Approximate values: calculated results with some random noise added.

For the W Σ9(114) GB with Si and C interstitials at sites 1 and 3, respectively, we find the approximate r2SCAN (VASP, on a learned potential's structure, cutoff ev: 450, mesh ang: 32, semicore: True) segregation energy per point defect to be about -1.56 eV.
For reference, the approximate r2SCAN lowest calculated energy vs. the NN pair (charge +2, separation 3.23 Å) for a pair made of Cl on the O site and Ga on the Zn site in ZnO is -0.4 eV.
The approximate r2SCAN with HSE06 band edges value of the p-type Schottky barrier height for Ti3AlC2 on a diamond(001) substrate (remark: this method failed its lab check) is 1.3 eV.
The approximate PBE0 result for the charge-state transition level (3-/5-) referenced to the VBM of a pair made of a Hf vacancy and the H interstitial in hafnon (HfSiO4) (remark: v_Hf–H_i(-5) may not be converged) is about 7.47 eV.
Within approximate r2SCAN+rVV10 with HSE06 band edges, the band offset VBM(ZnAs) − VBM(InGaSb2) for a ZnAs(010)/InGaSb2(100) [zincblende (110)] junction comes to 0.21 eV.
Using approximate HSE06, we find that the metastable charge-state transition level (2+/+) referenced to the VBM for a pair made of Cl on the S site and Cl on the S site in zinc-blende ZnS is 2.74 eV.
In the approximate HSE06 description of Ti on Al's site next to Y on Al's site in wurtzite AlN (P63mc), the Eb for EF at the VBM (positive = bound) is about 0.39 eV.
Going by approximate HSE06, the Eb for EF at midgap (positive = bound) for a pair made of O on the N site and Si on the B site in h-BN (P63/mmc, No. 194) should be about 0.10 eV.
The approximate r2SCAN prediction for the ΔE for solute transfer (bulk GaAs → bulk In0.5Ga0.5P) of Se in place of As or P at the interface of In0.5Ga0.5P on GaAs(001) (1.56×10¹⁴ per cm²) is -0.28 eV.
The E_seg,min that approximate r2SCAN assigns to Pd solute in Au at 750 K is about 0.00 eV.
For reference, the approximate r2SCAN dopant energy at the interface relative to that in bulk In0.5Ga0.5P for Bi replacing As or P at the interface of In0.5Ga0.5P grown on GaAs(001) (1.56×10¹⁴ per cm²) is -0.18 eV.
The value we adopt for the approximate r2SCAN Em (3D) of Pd interstitial migration in zinc-blende BN (F-43m, No. 216, neutral charge state) is 2.67 eV.
Using approximate r2SCAN, we find that the dopant energy at the interface relative to that in bulk InP for B replacing Ga or In at the interface of In0.5Ga0.5As grown on InP(001) (1.43×10¹⁴ per cm²) is -0.18 eV.
Entry for Ga on Cd's site next to a vacancy of Te in zinc-blende CdTe (F-43m): approximate HSE06 charge-state transition level (+/-) referenced to the VBM = 1.1 eV.
In the approximate r2SCAN description of Cl solute in Ir at 550 K, the E_seg,min is -2.25 eV.
The table lists the approximate r2SCAN maximum saddle-point energy of jumps in which the solute moves for N migration by the vacancy mechanism in WS2 (P63/mmc, bulk 2H, on S's site, paired with a vacancy of S, charge +1) as 3.82 eV.
